- CdZn2(PO4)2 (space group P-1): ML-DFT-r2SCAN hole effective mass mh* 3.7 m0